Estimates for ideal, clean interfaces

[surrogate r2SCAN+rVV10] cubic Ir(110) on top of orthorhombic Ru₅Si₃(110): interface separation energy = 5.82 J/m^2
[surrogate r2SCAN+rVV10] Pm-3n Nb3Pt(110) on P6/mmm ThNi2(10-11): interface separation energy = 3.79 J/m^2
[surrogate r2SCAN+rVV10] hexagonal Be(0001) on top of SiC(111)B [F-43m] (remark: this method failed a lab check: work of separation): interface separation energy = 3.09 J/m^2
[surrogate r2SCAN+rVV10] I4/mcm Hf2Si(101) on Pnma MoGe2(001): interface separation energy = 3.6 J/m^2